Estimates for ideal, clean interfaces

| compound | functional | remark | result |
|---|---|---|---|
| P63/mmc LiO(10-12) on F-43m YNiSb(110) | estimated r2SCAN+rVV10 | - | work of separation per unit area 3.82 J/m² |
| orthorhombic BaH2(100)/cubic KZnF3(100) | estimated r2SCAN+rVV10 | - | work of separation per unit area 1.65 J/m² |
| Au(001)/KMgF3(110) | estimated r2SCAN+rVV10 | this method failed a lab check: a work of adhesion's change between two substrates | interface separation energy 0.45 J/m² |
| cubic TbAs(100)/hexagonal InGaO3(11-20) | estimated r2SCAN+rVV10 | this method failed a lab check: work of separation | work of separation per unit area 1.79 J/m² |
| hexagonal Cd(0001)/hexagonal Hf5Al3N(0001) | estimated r2SCAN+rVV10 | - | work of separation per unit area 2.17 J/m² |
| hexagonal TiB2(10-11)/trigonal SrMg2N2(0001) | estimated r2SCAN+rVV10 | this method failed a lab check: work of separation | work of separation per unit area 1.29 J/m² |
| orthorhombic V2C(010)/cubic TmAu(111) | estimated r2SCAN+rVV10 | - | work of separation per unit area 3.2 J/m² |
| cubic Co2MnSi(111)/tetragonal Sm2O2Te(101) | estimated r2SCAN+rVV10 | this method failed a lab check: work of separation | work of separation per unit area 2.05 J/m² |
| cubic TbTe(100)/tetragonal LaCuOSe(102) | estimated r2SCAN+rVV10 | this method failed a lab check: work of separation | work of separation per unit area 0.79 J/m² |
| rhombohedral BaSiF6(10-10)/tetragonal ZnP2(001) | estimated r2SCAN+rVV10 | - | work of separation per unit area 0.43 J/m² |
| orthorhombic FeAl6(001)/orthorhombic Ni2Ge(100) | estimated r2SCAN+rVV10 | - | work of separation per unit area 2.72 J/m² |
| Pnma NiSi(001) on Pmmn Cu3Al(021) | estimated r2SCAN+rVV10 | - | work of separation per unit area 2.81 J/m² |
| P-3m1 Ho2O2Se(01-11) on P-3m1 HfSe2(0001) | estimated r2SCAN+rVV10 | - | work of separation per unit area 0.33 J/m² |
| hexagonal Hf5Al3N(0001)/cubic CaF2(111) | estimated r2SCAN+rVV10 | this method failed a lab check: work of separation | work of separation per unit area 1.15 J/m² |
| cubic Rh2P(110)/cubic LuMg(100) | estimated r2SCAN+rVV10 | - | work of separation per unit area 3.99 J/m² |
| Pm-3m NbIr3(110) on Cmcm BaPdS2(110) | estimated r2SCAN+rVV10 | this method failed a lab check: work of separation | work of separation per unit area 2.09 J/m² |
| cubic LaRu2(110)/tetragonal CuInS2(110) | estimated r2SCAN+rVV10 | this method failed a lab check: work of separation | work of separation per unit area 2.26 J/m² |
| Pm-3m TiTc(111) on P63/mmc Nb4AlC3(0001) | estimated r2SCAN+rVV10 | - | work of separation per unit area 4.64 J/m² |
| NiAl(110)/Mo-terminated MoB2(0001) | estimated r2SCAN+rVV10 | this method has passed no lab check, and failed one on pairs that react | interface separation energy 4.17 J/m² |
| orthorhombic OsAs2(010)/rhombohedral B6As(01-12) | estimated r2SCAN+rVV10 | - | work of separation per unit area 3.8 J/m² |
| Sr(001)/Re-terminated ReB2(0001) | estimated r2SCAN+rVV10 | this method has passed no lab check, and failed one on pairs that react | interface separation energy 1.91 J/m² |
| orthorhombic V2C(010)/tetragonal BaAu2O4(110) | estimated r2SCAN+rVV10 | this method failed a lab check: work of separation | work of separation per unit area 4.27 J/m² |
| hexagonal YSi2(11-20)/hexagonal PbI2(0001) [4H polytype] | estimated r2SCAN+rVV10 | this method failed a lab check: work of separation | work of separation per unit area 0.34 J/m² |
| I-42m V3S(110) on Fm-3m YB12(110) | estimated r2SCAN+rVV10 | - | work of separation per unit area 3.61 J/m² |
| tetragonal MnIr(110)/rhombohedral RbDyO2(10-14) | estimated r2SCAN+rVV10 | this method failed a lab check: work of separation | work of separation per unit area 1.97 J/m² |
| cubic NbRh3(110)/cubic Co2FeGa(100) | estimated r2SCAN+rVV10 | - | work of separation per unit area 5.08 J/m² |
| P-3m1 MgCl2(0001) on P-3m1 Ge2Sb2Te5(0001) | estimated r2SCAN+rVV10 | - | work of separation per unit area 0.19 J/m² |
| cubic TbHg(100)/cubic ThTe(110) | estimated r2SCAN+rVV10 | - | work of separation per unit area 2.03 J/m² |
| hexagonal YB2(10-10)/cubic YNi2(111) | estimated r2SCAN+rVV10 | - | work of separation per unit area 4.31 J/m² |
| hexagonal LaZn5(0001)/hexagonal Ti2GaC(0001) | estimated r2SCAN+rVV10 | - | work of separation per unit area 4.18 J/m² |
| orthorhombic Sb2Se3(101)/orthorhombic CaSnO3(001) | estimated r2SCAN+rVV10 | - | work of separation per unit area 0.57 J/m² |
| tetragonal V3B2(100)/orthorhombic Cu3Sn(100) | estimated r2SCAN+rVV10 | - | work of separation per unit area 3.15 J/m² |